These calculated values have been blurred a little, so none is exact

The N_{B}-O_{N} associate in h-boron nitride was studied in approximate HSE, where its (+/0) donor level above the valence band equals 2.15 eV.
Within approximate HSE, the Si_{Al}-V_{Al} associate in wurtzite aluminium nitride (remark: v_Al can rearrange into a lower defect) is found to have a binding energy (neutral defects, > 0 is attractive) of 4.86 eV.
The Si_{Hf}-Zr_{Hf} associate in m-hafnium dioxide was studied in approximate HSE (remark: some electrons of Si_Hf–Zr_Hf(-2) may be the host's own; some electrons of Si_Hf(-2) may be the host's own), where its binding energy (Fermi energy at the conduction band edge, > 0 is attractive) equals -0.2 eV.
Ga on Al's site next to Si on Al's site in θ-Al2O3 (space group C2/m) was studied in approximate HSE, where its binding energy ((Ga_{Al}–Si_{Al})⁻ from Ga_{Al}⁰ + Si_{Al}⁻, > 0 is attractive) equals 0.49 eV.
The S_{Si}-Ni_{i} associate in diamond cubic elemental silicon was studied in approximate HSE (remark: S_Si–Ni_i(-1) has rearranged away from the named sites; S_Si–Ni_i(-2) has rearranged away from the named sites; at or just beyond a band edge in HSE06), where its (−/2−) double acceptor level above the valence band equals 1.03 eV.
The B_{Ga}-N_{i} associate in wurtzite gallium mononitride (space group P6_3mc, #186) was studied in approximate HSE, where its binding energy ((B_{Ga}–N_{i})⁺ from B_{Ga}⁰ + N_{i}⁺, > 0 is attractive) equals 1.2 eV.
Within approximate r²SCAN, O-vacancy-assisted migration of O-site Cl in monoclinic zirconium oxide (q = +1) (remark: At the highest saddle the closed shell isn't the lowest electronic state) is found to have a migration barrier in the (1 0 0) plane of 2.71 eV.